Surrogate-model predictions

Calculations on Pmmn Cu3Al(100) on F-43m GaSb(111)B with estimated r2SCAN+rVV10 (remark: this method failed a lab check: work of separation) yield an interfacial work of separation of 1.4 J/m2.
Calculations on PdGa (110)/PbF2 (110) with estimated r2SCAN+rVV10 (remark: this method failed a lab check: work of separation) yield an interfacial work of separation of 0.5 J/m2.
With estimated r2SCAN+rVV10, we obtain for Cmc21 BaMgF4(010) on P42/ncm AuI(001) an interfacial work of separation of 0.2 J/m2.
Calculations on Al (111)/Cr3Si (111) with estimated r2SCAN+rVV10 yield an interfacial work of separation of 3.9 J/m2.
Calculations on Ta5Si3 (110)/Mo5Ge3 (110) with estimated r2SCAN+rVV10 yield an interfacial work of separation of 5.5 J/m2.
With estimated r2SCAN+rVV10, we obtain for hexagonal NbN (10-10)/SrNbO3 (010) an interfacial work of separation of 2.6 J/m2.
Calculations on Pm-3m HfIr3(100) on P63/mcm Hf5Al3N(10-10) with estimated r2SCAN+rVV10 yield an interfacial work of separation of 6.1 J/m2.
Calculations on PbS (111)/NaRhO2 (10-14) with estimated r2SCAN+rVV10 yield an interfacial work of separation of 0.6 J/m2.
With estimated r2SCAN+rVV10, we obtain for cubic BN (110)/PtF4 (110) an interfacial work of separation of 0.9 J/m2.
Calculations on Ir (110)/CdP2 (100) with estimated r2SCAN+rVV10 (remark: this method failed a lab check: work of separation) yield an interfacial work of separation of 2.9 J/m2.
Calculations on TaS3 (10-2)/ZrH2 (112) with estimated r2SCAN+rVV10 yield an interfacial work of separation of 1.8 J/m2.
With estimated r2SCAN+rVV10, we obtain for BeSe (110)/CuInTe2 (110) an interfacial work of separation of 0.2 J/m2.
With estimated r2SCAN+rVV10, we obtain for Bi (01-12)/ZrH2 (112) an interfacial work of separation of 1.5 J/m2.
Calculations on Pm-3m TmMg(100) on Pm-3m TiTc(100) with estimated r2SCAN+rVV10 yield an interfacial work of separation of 3.7 J/m2.
Calculations on the Fe (110)/SrMoO4 (001) interface with estimated r2SCAN+rVV10 (remark: this method failed a lab check: a work of adhesion's change between two substrates) yield an interfacial work of separation of 1.2 J/m2.
Calculations on P6/mmm SrAg5(10-10) on I41/amd YSi2(001) with estimated r2SCAN+rVV10 yield an interfacial work of separation of 1.8 J/m2.
With estimated r2SCAN+rVV10, we obtain for Pn-3m Cu2O(110) on Pnnm CaCl2(110) an interfacial work of separation of 0.6 J/m2.
Calculations on ferroelectric orthorhombic HfO2 (100)/SnTe (100) with estimated r2SCAN+rVV10 yield an interfacial work of separation of 0.4 J/m2.
Calculations on Nb5Te4 (100)/Rh (100) with estimated r2SCAN+rVV10 yield an interfacial work of separation of 1.8 J/m2.
Calculations on ZrSi (010)/TlF3 (010) with estimated r2SCAN+rVV10 (remark: this method failed a lab check: work of separation) yield an interfacial work of separation of 3.2 J/m2.
Calculations on PtGeSe (010)/Ba2BiSbO6 (01-12) with estimated r2SCAN+rVV10 yield an interfacial work of separation of 0.6 J/m2.
With estimated r2SCAN+rVV10, we obtain for Pbam Bi2Al4O9(100) on F-43m AlP(110) an interfacial work of separation of 1.3 J/m2.
Calculations on Cmcm ZrSi(001) on Pc Ag2ZnSiO4(010) with estimated r2SCAN+rVV10 (remark: this method failed a lab check: work of separation) yield an interfacial work of separation of 2.2 J/m2.
Calculations on NbB2 (0001)/YbHg (111) with estimated r2SCAN+rVV10 yield an interfacial work of separation of 2.8 J/m2.
With estimated r2SCAN+rVV10, we obtain for CoB (001)/Au (110) an interfacial work of separation of 2.9 J/m2.
Calculations on P-3m1 MgCl2(0001) on Pa-3 MgSe2(110) with estimated r2SCAN+rVV10 yield an interfacial work of separation of 0.2 J/m2.
With estimated r2SCAN+rVV10, we obtain for orthorhombic BaTiO3 (100)/PbS (100) an interfacial work of separation of 1.4 J/m2.
With estimated r2SCAN+rVV10, we obtain for ZrRu (100)/HfGeO4 (001) (remark: this method failed a lab check: work of separation) an interfacial work of separation of 3.2 J/m2.
With estimated r2SCAN+rVV10, we obtain for TmIn3 (111)/K2S3 (110) (remark: this method failed a lab check: work of separation) an interfacial work of separation of 0.6 J/m2.
With estimated r2SCAN+rVV10, we obtain for CoSi2 (110)/Ta3AlC2 (0001) an interfacial work of separation of 4.7 J/m2.
With estimated r2SCAN+rVV10, we obtain for PdGa (110)/TiAl (101) an interfacial work of separation of 3.3 J/m2.
Calculations on P63/mmc Zr(0001) on P63mc BeO(0001)B with estimated r2SCAN+rVV10 (remark: this method failed a lab check: work of separation) yield an interfacial work of separation of 1.6 J/m2.